Neural-network predictions for real and hypothetical materials:

ML-r2SCAN run on TaTiB [P3m1], (11-20) surface plane finished: γ_surf = 2.86 J/m²
ML-r²SCAN+U run on CuMoO4 [C2/m], Mo and Cu on each other's sites, charge: 0 finished: ΔE for site exchange of a nearby atom pair = 3.69 eV
ML-HSE06 run on Y4Sc2MoO12 [P2/m] finished: optical permittivity ε_opt = 4.32
ML-HSE06 run on TlRbGeOSe2 [C2/m] finished: ΔEf = -0.96 eV/atom